All values below are estimates from a machine-learned model of what the named method would give, not calculations or measurements. Some random noise has been added.

In surrogate r2SCAN, the impurity-modified work of separation associated with a film of Fe(110) on MnP-type NiGe(210) with H at 3.0 atoms per nm² at the interface (remark: not checked against measurements) is about 3.10 J/m2.
If surrogate r2SCAN is used for the In(101)/NiSi2(110) (fluorite structure) stack with S at 1/2 monolayer coverage between the layers (remark: not checked against measurements), the resulting impurity-modified work of separation is 0.8 J/m2.
For the relaxed film-substrate work of separation of a film of In(101) on C-ended WC(0001) (tungsten carbide structure) with C at 4.6 atoms per nm² at the interface (remark: not checked against measurements), surrogate r2SCAN yields about 1.5 J/m².
[surrogate r2SCAN] The interfacial work of separation for Sn(100) deposited over H at a coverage of 0.62 ML on RuSi(110) (caesium chloride structure) (remark: not checked against measurements) is 0.6 J/m2.
Question: For the La(001)/La2O3(0001) (A-type sesquioxide structure) stack with 3.7 atoms of N per square nanometre between the layers (remark: this method failed a lab check: a work of adhesion's change between two substrates), what is the relaxed separation energy per unit area in surrogate r2SCAN+rVV10? Answer: about 1.3 J/m².
The surrogate r2SCAN value of the work of separation (relaxed, with the impurity staying on whichever surface gives the lower energy) for Cr(110) deposited over 11.3 atoms of Mn per square nanometre on VN(110) (rock salt structure) (remark: not checked against measurements) is about 4.45 J/m2.
Checked the surrogate r2SCAN interfacial work of separation (both surfaces relaxed, impurity retained by the one that binds it more strongly) for Ca(111) in contact with C-ended WC(0001) (tungsten carbide structure) across an interface containing B at 6.3 atoms per nm² (remark: not checked against measurements) and got 3.24 J/m².
